Machine-learning estimates, not calculations

crystal  space group  case  theory  result
monoclinic hafnium dioxide  P2₁/c  N–Se complex (Nᵢ–Se_O)  ML-HSE  association energy for (Se_O-Nᵢ)⁺⁶ from Se_O⁺⁴ + Nᵢ⁺² (positive means attraction) -1.11 eV
diamond cubic elemental silicon  -  interstitial vanadium atom neighboring an interstitial Li atom  estimated HSE  association energy for (Liᵢ-vanadiumᵢ)⁰ from Liᵢ⁺¹ + vanadiumᵢ⁰ + e⁻ (positive means attraction) 0.65 eV